Machine-learning estimates for real and hypothetical materials.

At the ML-DFT-r2SCAN level, the interface between crystalline Ti3ScN4 and amorphous SiO2 (remark: a learned potential made the glass) shows a work of separation W_sep without relaxation of 0.87 J m⁻².

At the ML-DFT-r2SCAN level, monoclinic Sc3Si6Ag13P6O38 (C2/c) shows an electron band mass of 0.62 m_0.

At the ML-r2SCAN on a learned potential's paths level, scandium diffusing interstitially in fcc scandium (path: the easiest) shows a migration barrier of 0.24 eV.

According to ML-r2SCAN+rVV10 with HSE06 band edges, cubic LiZn (111) on rhombohedral RbErO2 (0001) (remark: this method failed a lab check; 4f levels left out) has an n-type SBH of 4.49 eV.

At the ML-r2SCAN+rVV10 with HSE06 band edges level, Pm-3m ErMg(110) on Pnma Ca3SiO(001) (remark: this method failed a lab check; 4f levels left out) shows an n-type SBH of 0.66 eV.

At the ML-G0W0 with spin-orbit coupling level, Ag3Sn3Ge2P6 (I-43m) shows an estimated band-gap energy of 0.62 eV.

At the ML-DFT-r2SCAN level, monoclinic La2Co2Si (C2/c) shows an estimated band-gap energy of 0.00 eV.

According to ML-DFT-r2SCAN, Nb3Ga2 on top of Si (001), with Zr segregation has an interface energy of 0.62 J m⁻².

According to ML-DFT-r2SCAN, Na16Ca6N (Im-3m) has a G-modulus of 4.83 GPa.

At the ML-DFT-r2SCAN level, monoclinic SnAl2O4 (Cm) shows an electronic contribution to the dielectric constant from r2SCAN of 3.68.

According to ML-DFT-r2SCAN, the (110) orthorhombic VRu2P surface (Cmcm) has a work function Φ of 4.52 eV.

At the ML-DFT-HSE06 level, the (001) monoclinic KLaSiS4 surface (P21) (from the bulk band edges) shows an ionization potential (IP) of 4.91 eV.

At the ML-DFT-r2SCAN level, orthorhombic KNd2SbH2Se4 (Pnma) shows a low-frequency dielectric constant of 20.0.

According to an ML model of the study of a defect (r2SCAN, against HSE06's band edges, with one trapped carrier's self-interaction removed), carbon on the phosphorus site in rhombohedral ZnAlPSe (R3m) (remark: further charges may be stable) has an E_form (mid-gap Fermi level, growth conditions favoring the defect) of 1.21 eV.

At the ML-DFT-PBEsol level, tetragonal FeCuSb (P4/nmm) shows an electrical resistivity at 300 K of 17.2 μΩ·cm.

At the ML-r2SCAN+rVV10 level, cubic Rb3AsS3 (P213) (remark: without LO-TO splitting) shows a top zone-centre optical mode of 368 1/cm.

According to ML-r2SCAN+U, the (120) monoclinic Pr2NiZrO6 surface (P21/c) (from the bulk band edges) (remark: 4f levels left out) has an ionization potential (IP) of 5.88 eV.

At the ML model of the study of adsorption in HSE06+D4 (starting from r2SCAN's structures) level, the (10-10) hexagonal ScReSi surface (P-62m) shows a H* adsorption energy ΔE_ads (hybrid DFT, HSE06+D4) of -1.35 eV.

At the ML-DFT-r2SCAN level, monoclinic Cr2Mn5N2 (C2/m) shows an electrical resistivity at 300 K of 80 μΩ·cm.

At the ML-DFT-HSE06 level, monoclinic HgMg3Ta4O14 (C2/m) shows a formation energy per atom of -2.68 eV/atom.

At the ML-r2SCAN with HSE06's shift level, amorphous Ti–Zr–O (25 at.% Ti, 8.3 at.% Zr and 66.7 at.% O) (remark: a learned potential made the glass; this method failed a lab check) shows an estimated optical gap E_opt from Tauc extrapolation of 4.09 eV.

According to ML-DFT-r2SCAN, a neutral Rb vacancy in RbLa2Ti2NbO10 (P4mm) (Rb-rich) has a formation enthalpy of 4.33 eV.

At the ML-DFT-r2SCAN level, the As–Mn antisite pair in tetragonal SrMnAsF (P4/nmm) (charge: 0) shows an energy cost of swapping two nearby atoms of 6.29 eV.

According to ML-DFT-HSE06, the (110) surface of Na12AlGa3B16O36 (P213) (from the bulk band edges) has an ionization potential (IP) of 7.36 eV.